ML-GGA-PBEsol predicts that Hf3Fe3AgTe10 (Imm2) has a resistivity ρ at 300 K of 163 micro-ohm cm.